Machine-learning estimates for possibly hypothetical materials

ML-r2SCAN meta-GGA predicts that Al1 Ni1 Ti1 Zn1 (F4̄3m) has a reflectance dip wavelength of 542 nm.
ML-r2SCAN meta-GGA predicts that Pd8 Sc1 Ta3 (R3m) has a bulk modulus of 197 GPa.